Estimated by a model fitted to DFT

compound  symmetry  system  theory  remark  result
rhombohedral LaAlO3  R-3c  In on La's site next to Mo on La's site  estimated HSE06  shallow levels aren't counted  transition level above valence band (+2/+1) 2.5 eV
MgO  Fm-3m  Nb on Mg's site next to Y on Mg's site  ML-estimated HSE06  shallow levels aren't counted  transition level above valence band (0/-1) 6.31 eV
4H-silicon carbide  P6₃mc  interstitial chlorine neighboring substitutional scandium on the silicon site (Clᵢ–Sc_Si)  ML-HSE06  shallow levels aren't counted  transition level above valence band (+1/0) 0.34 eV
monoclinic IGZO  P2/m  substitutional strontium on the indium site neighboring substitutional iron on the gallium site (Sr_In–Fe_Ga), ordered alloy phase  ML-estimated HSE06  shallow levels aren't counted  transition level above valence band (+1/0) 0.35 eV
c-silicon  -  interstitial nickel neighboring a substitutional platinum atom (Niᵢ–Pt_Si)  ML-estimated HSE06  shallow levels aren't counted  transition level above valence band (+1/0) 0.25 eV
CuAu-type InGaAs₂  -  substitutional silicon on the gallium site neighboring substitutional rhenium on the gallium site (Si_Ga–Re_Ga), ordered alloy phase  ML-estimated HSE06  shallow levels aren't counted  transition level above valence band (+2/+1) 0.17 eV
cubic boron arsenide  -  substitutional selenium on the arsenic site neighboring substitutional gallium on the boron site (Se_As–Ga_B)  ML-estimated HSE06  shallow levels aren't counted  transition level above valence band (+1/-1) 1.74 eV
polar orthorhombic hafnium oxide  Pca2₁  substitutional tungsten on the hafnium site neighboring substitutional calcium on the hafnium site (W_Hf–Ca_Hf)  ML-HSE06  shallow levels aren't counted  transition level above valence band (+2/0) 0.84 eV
C  Fd-3m  F on C's site next to Si on C's site  ML-HSE06  shallow levels aren't counted  transition level above valence band (+1/0) 2.19 eV
hexagonal lanthanum oxide  -  substitutional tellurium on the oxygen site neighboring substitutional antimony on the lanthanum site (Te_O–Sb_La)  ML-estimated HSE06  shallow levels aren't counted  transition level above valence band (+4/+2) 1.48 eV
rutile TiO2  P42/mnm  Ga on Ti's site next to Sc on Ti's site  estimated HSE06  shallow levels aren't counted  transition level above valence band (+1/0) 0.27 eV
h-boron nitride  P6₃/mmc  interstitial lithium neighboring substitutional chlorine on the nitrogen site (Liᵢ–Cl_N)  surrogate HSE06  shallow levels aren't counted  transition level above valence band (+3/+1) 1.96 eV
zinc-blende ZnS  -  interstitial nitrogen neighboring substitutional strontium on the zinc site (Nᵢ–Sr_Zn)  estimated HSE06  shallow levels aren't counted  transition level above valence band (0/-1) 1.42 eV
monoclinic HZO  Pc  oxygen-site vacancy neighboring substitutional iron on the hafnium site (V_O–Fe_Hf), ordered alloy phase  estimated HSE06  shallow levels aren't counted  transition level above valence band (+3/+2) 0.42 eV
cubic yttrium oxide  Ia3̄  interstitial sodium neighboring an yttrium-site vacancy (Naᵢ–V_Y)  surrogate HSE06  shallow levels aren't counted  transition level above valence band (+1/-2) 1.44 eV
CaF2  Fm-3m  Hf on Ca's site next to Se on F's site  ML-predicted HSE06  shallow levels aren't counted  transition level above valence band (0/-1) 8.33 eV